Machine-learning estimates, not calculations

Calculations on F_As with a neighbouring V_As in the +1 charge state in GaAs [F-43m] (zinc-blende) with estimated HSE06 yield a migration barrier of 2.51 eV.

With ML-HSE06, we obtain for Ba on Zr's site next to Sn on Zr's site in monoclinic ZrO2 [P21/c] (remark: shallow levels aren't counted) a transition level above valence band (+1/0) of 0.65 eV.

Calculations on the Ta_La-C_i complex in rhombohedral LaAlO3 with ML-predicted HSE06 yield a fixed-charge binding energy for Ta_La(+2) + C_i(-1) → Ta_La–C_i(+1) of 1.77 eV.

Calculations on C substituting for Te next to Ge at a Cd site in zinc-blende CdTe [F-43m] with estimated HSE06 (remark: shallow levels aren't counted) yield a thermodynamic charge transition level (0/-2) from the valence band of 1.4 eV.

Calculations on one W atom in place of a host Hf atom and an interstitial Fe atom side by side in monoclinic HfO2 [P21/c] with surrogate HSE06 (remark: shallow levels aren't counted) yield a (+1/0) level measured from the valence band maximum of 3.65 eV.

Calculations on a nearest-neighbor pair of Se in place of one Si atom and B replacing a Si atom in SiGe, ordered as zinc blende (the real alloy is random) with surrogate HSE06 (remark: shallow levels aren't counted) yield a transition level for 0/-1 relative to the VBM of 0.99 eV.

Calculations on K on C's site next to P on C's site in 4H-SiC with surrogate HSE06 yield a charge-neutral pair binding energy of 2.29 eV.

With estimated HSE06, we obtain for In at a site normally held by Be paired with substitutional B on the Be site at nearest-neighbour distance in wurtzite BeO a pair binding energy for a Fermi level at mid-gap of -0.5 eV.

Calculations on the Ti_Ga substitutional defect immediately neighbouring Sb at a site normally held by Ga in β-Ga2O3 [C2/m] with ML-HSE06 (remark: shallow levels aren't counted) yield a thermodynamic charge transition level (+2/+1) from the valence band of 3.08 eV.

With estimated HSE06, we obtain for a C atom occupying a B site paired with Si at a B site in h-BN [P63/mmc] an energy lowering upon pairing, C_B(+1) + Si_B(+1) → C_B–Si_B(+2) of -0.9 eV.

Calculations on C on O's site next to interstitial O in bixbyite In2O3 [Ia-3] with ML-HSE06 (remark: shallow levels aren't counted) yield a +4/+2 level relative to the VBM of 1.83 eV.

With ML-HSE06, we obtain for Li on the Zn sublattice paired with a single Y atom replacing Zn at nearest-neighbour distance in B4 ZnO a binding energy of the 0 complex of 0.62 eV.